Approximate values: calculated results with some random noise added.

Turning to an interstitial oxygen impurity at the film-substrate interface of Si0.5Ge0.5 on Ge(001) (1.55×10¹⁴ per cm²) (remark: the alloy is an ordered stand-in), the approximate HSE06 hybrid DFT change in ΔE_v and ΔE_c (Si0.5Ge0.5 − Ge) amounts to 0.07 eV.
As for Sn in place of Ge or Si at the interface of Ge on Si(110) (1.59×10¹⁴ per cm²), the impurity-induced band-offset change (Ge minus Si) with approximate r2SCAN meta-GGA comes out at 0.0 eV.
Approximate r2SCAN meta-GGA | interfacial Bi occupying As or P lattice sites in the In0.5Ga0.5P/GaAs(001) heterostructure (0.78×10¹⁴ per cm²) | shift in band alignment of In0.5Ga0.5P with respect to GaAs | 0.02 eV
[approximate r2SCAN meta-GGA] The shift in band alignment of InAs with respect to GaSb for B replacing Ga at the interface between InAs and the GaSb(001) substrate (1.33×10¹⁴ per cm²) is about -0.01 eV.
For Pb_Ge or Pb_Si at the Si0.5Ge0.5/Ge(001) heterointerface (1.55×10¹⁴ per cm²) (remark: the alloy is an ordered stand-in), approximate HSE06 hybrid DFT gives the change in ΔE_v and ΔE_c (Si0.5Ge0.5 − Ge) as about 0.0 eV.
Using approximate HSE06 hybrid DFT, we find that the change in ΔE_v and ΔE_c (Si0.75Ge0.25 − Si) for N_Ge or N_Si at the Si0.75Ge0.25/Si(001) interface (1.69×10¹⁴ per cm²) (remark: another sort of site lies lower; the alloy is an ordered stand-in; a nearly equal site gives another shift) is about 0.05 eV.
Note on interfacial In occupying Al or Ga lattice sites in the Al0.5Ga0.5As/GaAs(001) heterostructure (0.78×10¹⁴ per cm²): shift in band alignment of Al0.5Ga0.5As with respect to GaAs with approximate r2SCAN meta-GGA is -0.01 eV.
With exchange and correlation described by approximate r2SCAN meta-GGA, the impurity-induced band-offset change (Ge minus Si) for Pb substituting for Ge or Si at the Ge/Si(110) heterointerface (1.59×10¹⁴ per cm²) is 0.0 eV.
If approximate r2SCAN meta-GGA is used for interfacial Bi occupying As or P lattice sites in the In0.5Al0.5As/InP(001) heterostructure (0.72×10¹⁴ per cm²), the resulting shift in band alignment of In0.5Al0.5As with respect to InP is about 0.01 eV.
In the approximate HSE06 hybrid DFT description of Sb replacing N at the interface between Al0.25Ga0.75N and the GaN(0001) substrate (2.85×10¹⁴ per cm²), the shift in band alignment of Al0.25Ga0.75N with respect to GaN is about -0.1 eV.
The entry for an interstitial oxygen impurity at the film-substrate interface of Si0.5Ge0.5 on Ge(001) (1.55×10¹⁴ per cm²) (remark: the alloy is an ordered stand-in) records the approximate r2SCAN meta-GGA change in ΔE_v and ΔE_c (Si0.5Ge0.5 − Ge) as 0.05 eV.
Method: approximate r2SCAN meta-GGA; property: shift in band alignment of AlAs with respect to GaAs; structure: interfacial B occupying Al or Ga lattice sites in the AlAs/GaAs(001) heterostructure (1.56×10¹⁴ per cm²); value: -0.05 eV.
For interfacial B occupying Al or Ga lattice sites in the Al0.5Ga0.5As/GaAs(001) heterostructure (1.56×10¹⁴ per cm²), we find the approximate HSE06 hybrid DFT shift in band alignment of Al0.5Ga0.5As with respect to GaAs to be 0.0 eV.
The change in ΔE_v and ΔE_c (GaAs − Ge) that approximate r2SCAN meta-GGA assigns to the GaAs/Ge(001) heterojunction with Sn replacing an interfacial Ge atom (0.78×10¹⁴ per cm²) is 0.0 eV.
The change in ΔE_v and ΔE_c (GaAs − Ge) obtained with approximate r2SCAN meta-GGA for the GaAs/Ge(001) heterojunction with S replacing an interfacial Ge atom (0.78×10¹⁴ per cm²) is about 0.2 eV.
For C in place of Si at the interface of GaP on Si(001) (1.69×10¹⁴ per cm²), the approximate HSE06 hybrid DFT change in ΔE_v and ΔE_c (GaP − Si) is 0.0 eV.
Note that the approximate HSE06 hybrid DFT shift in band alignment of In0.5Al0.5As with respect to In0.5Ga0.5As for B_Al, B_Ga or B_In at the In0.5Al0.5As/In0.5Ga0.5As(001) interface (1.44×10¹⁴ per cm²) is about 0.01 eV.
Modelling B_Al, B_Ga or B_In at the In0.5Al0.5As/In0.5Ga0.5As(001) interface (0.72×10¹⁴ per cm²) with approximate r2SCAN meta-GGA, one finds that the shift in band alignment of In0.5Al0.5As with respect to In0.5Ga0.5As is about 0.01 eV.
